Q: What does an ML model of the study of adsorption in HSE06+D4 (starting from r2SCAN's structures) give for the (11-22) surface of MnNbP in P-62m, No. 189?
A: The adsorption energy of H by HSE06+D4 is -1.12 eV.

Task: estimate the ML-r2SCAN result for the (100) surface of Ba3AlAs3 in Pnma.
Answer: adsorption energy of H2O by r2SCAN -0.64 eV

Task: estimate the ML model of the study of adsorption in HSE06+D4 (starting from r2SCAN's structures) result for the (102) surface of KNaNdTaO5 in P4/nmm.
Answer: adsorption energy of H by HSE06+D4 0.56 eV

Q: What does ML-r2SCAN give for the (111) surface of CeMo2Si2C in P4/mmm?
A: The adsorption energy of N by r2SCAN is -1.56 eV.